{"compound": "TaMo3N(001)", "space_group": "P4/nmm", "method": "ML-r2SCAN meta-GGA", "surface formation energy [J/m²]": 1.53}